# Approximate values from a learned model for materials that may not exist (not first-principles results)

compound	symmetry	system	functional	remark	result
Hf (0001)/Pb-terminated PbTiO3 (100) stack	-	-	ML-r²SCAN+rVV10	this method failed a lab check	work of separation W_sep 1.73 J/m^2
LaCuOS (102)/cubic TaN (100) stack	-	-	ML-r²SCAN+rVV10	this method failed a lab check	work of separation W_sep 1.43 J/m^2
Mg	Fm-3m	Fe in dilute solid solution	ML-r2SCAN	-	solution enthalpy referenced to the pure solute element 1.00 eV
Sc4NiGe4Ir3Ru8	Pm-3m	-	ML-r2SCAN	-	free-carrier plasma frequency 3.30 eV
(100) C2H8CaO6P2 surface	C2/c	-	ML-r2SCAN	-	E_vac − E_VBM 6.39 eV
amorphous 31.9Y2O3-51.9SiO2-16.3La2O3 (mol%)	-	-	ML-r²SCAN+rVV10	a learned potential made the glass	E 92 GPa
a-Ta0.6Mg0.4O1.9/ML MoTe2 insulator-semiconductor interface	-	-	ML-r²SCAN with hybrid band edges	a learned potential made the glass; this method failed a lab check	conduction band offset (insulator minus the semiconductor) 1.38 eV
Nb2O5 (100) on top of hexagonal MoTe2 (0001)	-	-	ML-r²SCAN+rVV10 with HSE06 band edges	-	valence band offset ΔE_v (positive if lower in the substrate) -3.27 eV
PdTe2 (0001)/RbHgF3 (110) stack	-	-	ML-r²SCAN+rVV10	this method failed a lab check	work of separation W_sep 0.53 J/m^2
interface of GaP with Al0.9375Ga0.0625P, (110) orientation, at the in-plane lattice constant of In0.625Ga0.375P	-	-	ML-HSE06 with spin–orbit coupling	this method failed a lab check	conduction band offset ΔE_c (positive if lower in the first layer) -0.16 eV
LiCdInSe3	Cm	Cd antisite on the In site	ML-HSE06	further charges may be stable	trap level E_t − E_v (0/-) 0.26 eV
Sr6Mg2Tl	Immm	(100) surface	ML-r2SCAN	-	N adsorption energy (r2SCAN) -1.46 eV
CoNbO4	P2/c	-	ML-r2SCAN	-	effective mass (holes) 3.4 mₑ
(100) Ce4US10 surface	I4/m	-	ML-r²SCAN+rVV10	-	surface energy per unit area 0.73 J/m^2
amorphous 44SnO2-34SiO2-22ZnO (mol%)	-	-	ML-r²SCAN with HSE06's shift	a learned potential made the glass; this method failed a lab check	predicted optical band gap E_g from the Tauc plot 3.13 eV
AgInOS	Cc	vacancy on the Ag sublattice	ML-HSE06	further charges may be stable	trap level E_t − E_v (0/-) 0.22 eV